{"compound": "amorphous Al80Sr20 oxide", "method": "an ML model of a learned potential", "ρ_mass [g cm⁻³]": 3.25}
{"compound": "non-crystalline Y0.49Si0.34Al0.17O1.67", "method": "an ML model of a learned potential", "ρ_mass [g cm⁻³]": 3.95}